# Properties predicted by machine learning for real and hypothetical materials (not calculations)

an ML model of a learned potential predicts that amorphous Ta42Al34Mg24 oxide has a density of 5.48 g/cm³.
an ML model of a learned potential predicts that amorphous Al0.61Sr0.23Si0.16O1.465 has a density of 3.18 g/cm³.
an ML model of a learned potential predicts that amorphous Ti0.63Ta0.29Si0.08O2.145 has a density of 4.97 g/cm³.
an ML model of a learned potential predicts that amorphous Ge55Sb4Se41 has a density of 4.76 g/cm³.